Th2N2S (space group I4/mmm)
functional: ML-r²SCAN
stiffness matrix element C13: 63 GPa